| formula | symmetry | case | method | result |
|---|---|---|---|---|
| Li2Ti2SiGeIr2 | P-1, No. 2 | temperature: 300 | ML-r²SCAN | mean lattice thermal conductivity with one isotope of each element at 300 K by the Boltzmann equation in r2SCAN 8.9 W/(m K) |
| Cu(001) in contact with ilmenite-type ZnTiO3(0001) | - | - | ML-r²SCAN+rVV10 with HSE06 band edges | electron barrier 1.83 eV |